Machine-learning estimates, not calculations

Task: estimate the ML-predicted r2SCAN+rVV10 result for HfTe₂(0001) [P-3m1] on CrGeTe₃(0001) [R-3] (remark: this method failed a lab check: work of separation).
Answer: work of separation 0.3 J/m²

Q: What does ML-predicted r2SCAN+rVV10 give for Zr₅Si₃(10-10) [P6₃/mcm] on CaSO₄(001) [Cmcm] (remark: this method failed a lab check: work of separation)?
A: The work of separation is 1 J/m².

Task: estimate the ML-predicted r2SCAN+rVV10 result for TaP(101) [I4₁md] on Cu₂ZnSiTe₄(001) [I-42m] (remark: this method failed a lab check: work of separation).
Answer: work of separation 1.3 J/m²

Task: estimate the ML-predicted r2SCAN+rVV10 result for Mo(110) [Im-3m] on IrO₂(100) [P4₂/mnm].
Answer: work of separation 5.1 J/m²

Task: estimate the ML-predicted r2SCAN+rVV10 result for YZn(100) [Pm-3m] on PdCu₃(100) [Pm-3m].
Answer: work of separation 3.7 J/m²

Q: What does ML-predicted r2SCAN+rVV10 give for BP(110) [F-43m] on DyNiSb(110) [F-43m]?
A: The work of separation is 2 J/m².

Task: estimate the ML-predicted r2SCAN+rVV10 result for TiAl(101) on ZnWO4(010) (wolframite structure) (remark: this method failed a lab check: a work of adhesion's change between two substrates).
Answer: work of separation 2 J/m²

Task: estimate the ML-predicted r2SCAN+rVV10 result for TmAu(111) [Pm-3m] on TaB(001) [Cmcm].
Answer: work of separation 3.2 J/m²

Task: estimate the ML-predicted r2SCAN+rVV10 result for Cmmm BiTi8O7(010) on P4/nmm PbClF(001) (remark: this method failed a lab check: work of separation).
Answer: work of separation 0.8 J/m²

Task: estimate the ML-predicted r2SCAN+rVV10 result for Pnma HfSi(001) on Pm-3m RuAl(110).
Answer: work of separation 3.7 J/m²

Task: estimate the ML-predicted r2SCAN+rVV10 result for TiB(001) [Pnma] on TiC(100) [Fm-3m].
Answer: work of separation 4.9 J/m²

Q: What does ML-predicted r2SCAN+rVV10 give for Fm-3m LaTe(100) on P-3m1 SnSe2(0001) (remark: this method failed a lab check: work of separation)?
A: The work of separation is 1.5 J/m².

Task: estimate the ML-predicted r2SCAN+rVV10 result for Fm-3m PbS(100) on P21/c As2Se3(010).
Answer: work of separation 0.3 J/m²

Task: estimate the ML-predicted r2SCAN+rVV10 result for ThN(111) [Fm-3m] on Ti₅Si₃(0001) [P6₃/mcm].
Answer: work of separation 3 J/m²

Task: estimate the ML-predicted r2SCAN+rVV10 result for Fd-3m YPt2(111) on P4/nmm PaAs2(001).
Answer: work of separation 2.3 J/m²

Task: estimate the ML-predicted r2SCAN+rVV10 result for CoSi₂(110) [Fm-3m] on LuRh₂(110) [Fd-3m].
Answer: work of separation 4.2 J/m²

Task: estimate the ML-predicted r2SCAN+rVV10 result for CdBr₂(0001) [P6₃mc] on KLuS₂(0001) [R-3m].
Answer: work of separation 0.3 J/m²

Task: estimate the ML-predicted r2SCAN+rVV10 result for ZnSb₂O₆(100) [P4₂/mnm] on CdO(100) [Fm-3m].
Answer: work of separation 0.8 J/m²

Task: estimate the ML-predicted r2SCAN+rVV10 result for Re(0001) on PtCoO2(11−20) (delafossite structure) (remark: this method has passed no lab check, and failed one on pairs that react).
Answer: work of separation 3.2 J/m²

Task: estimate the ML-predicted r2SCAN+rVV10 result for AuZn(100) [Pm-3m] on SiO₂(10-11) [P3₂21] (remark: this method failed a lab check: work of separation).
Answer: work of separation 2 J/m²

Task: estimate the ML-predicted r2SCAN+rVV10 result for TiSi₂(001) (C49 structure) covered by Ce(111) (remark: this method has passed no lab check, and failed one on pairs that react).
Answer: work of separation 2.7 J/m²

Q: What does ML-predicted r2SCAN+rVV10 give for Pt(111) [Fm-3m] on BaO(100) [Fm-3m] (remark: this method failed a lab check: work of separation)?
A: The work of separation is 1.1 J/m².

Task: estimate the ML-predicted r2SCAN+rVV10 result for CdS(0001)A [P6₃mc] on BN(0001) [P6₃/mmc].
Answer: work of separation 0.3 J/m²

Task: estimate the ML-predicted r2SCAN+rVV10 result for Nb(110) [Im-3m] on LaYO₃(100) [Pnma] (remark: this method failed a lab check: work of separation).
Answer: work of separation 1.9 J/m²

Task: estimate the ML-predicted r2SCAN+rVV10 result for P4/nmm Ta2Se(001) on Pm-3n Nb3Pt(100).
Answer: work of separation 1.8 J/m²

Q: What does ML-predicted r2SCAN+rVV10 give for Ta₂Se(001) [P4/nmm] on Rb₂PtCl₆(100) [Fm-3m] (remark: this method failed a lab check: work of separation)?
A: The work of separation is 0.2 J/m².

Q: What does ML-predicted r2SCAN+rVV10 give for P63/mcm Ti5Si3(0001) on Pm-3n Nb3Sn(111)?
A: The work of separation is 4.2 J/m².

Q: What does ML-predicted r2SCAN+rVV10 give for HfB₂(10-11) [P6/mmm] on TaB(010) [Cmcm]?
A: The work of separation is 5.2 J/m².

Task: estimate the ML-predicted r2SCAN+rVV10 result for Nb₄O₅(100) [P4₂/nmc] on Nb₂B₃(010) [Cmcm].
Answer: work of separation 4.3 J/m²

Task: estimate the ML-predicted r2SCAN+rVV10 result for Cu₆Sn₅(001) [C2/c] on Mo₂B(101) [I4/mcm].
Answer: work of separation 3.5 J/m²

Task: estimate the ML-predicted r2SCAN+rVV10 result for N-terminated MoN(11−20) (δ-MoN structure) covered by Au(111) (remark: this method has passed no lab check, and failed one on pairs that react).
Answer: work of separation 0.8 J/m²

Q: What does ML-predicted r2SCAN+rVV10 give for Ta-terminated TaN(10−12) (tungsten carbide structure) covered by TiAl(101) (remark: this method has passed no lab check, and failed one on pairs that react)?
A: The work of separation is 3.6 J/m².